At the ML-r²SCAN + SOC level, strontium pyrovanadate (space group P$\bar{1}$) shows a spin-splitting parameter α of the valence band of 0.0000 eV Å.

According to ML-r2SCAN, Mg$_5$O$_4$Te (space group R3m) has a lattice vibrational free energy at 100 K of 61.3 meV per atom.